Estimated by a model fitted to DFT

| formula | space group | case | functional | remark | result |
|---|---|---|---|---|---|
| CuAu-type InGaAs₂ | - | complex formed by a La substitutional on In and a Ni interstitial (La_In–Niᵢ), an ordered alloy | ML-predicted HSE06 | - | pairing energy ((La_In-Niᵢ)[+2] from La_In[0] + Niᵢ[+2], positive if bound) 0.11 eV |
| rutile TiO2 | P42/mnm | Ge on Ti's site next to interstitial Cr | surrogate HSE06 | shallow levels aren't counted | ε(+3/+2) − Ev 1.66 eV |
| α-alumina | - | complex formed by a Li substitutional on Al and a H interstitial (Li_Al–Hᵢ) | estimated HSE06 | shallow levels aren't counted | ε(-1/-3) − Ev 6.66 eV |
| monoclinic hafnium oxide | P2₁/c | complex formed by an As substitutional on Hf and a N interstitial (As_Hf–Nᵢ) | surrogate HSE06 | - | pairing energy ((As_Hf-Nᵢ)[+4] from As_Hf[+1] + Nᵢ[+3], positive if bound) 0.55 eV |
| HZO (HfZrO₄) | Pc | complex formed by a P substitutional on Zr and a Mn interstitial (P_Zr–Mnᵢ), an ordered alloy | ML-estimated HSE06 | - | pairing energy ((P_Zr-Mnᵢ)[+6] from P_Zr[+1] + Mnᵢ[+5], positive if bound) 1.02 eV |
| alpha-calcium fluoride | - | complex formed by a Cu substitutional on Ca and a Cu substitutional on Ca (Cu_Ca–Cu_Ca) | ML-predicted HSE06 | shallow levels aren't counted | ε(0/-1) − Ev 3.67 eV |
| h-boron nitride | - | complex formed by a Re substitutional on B and a Li interstitial (Re_B–Liᵢ) | ML-estimated HSE06 | - | pairing energy ((Re_B-Liᵢ)[+1] from Re_B[0] + Liᵢ[+1], positive if bound) 1.09 eV |
| wurtzite gallium nitride | P6₃mc | complex formed by a Te substitutional on N and an Y substitutional on Ga (Te_N–Y_Ga) | ML-predicted HSE06 | shallow levels aren't counted | ε(+2/+1) − Ev 0.37 eV |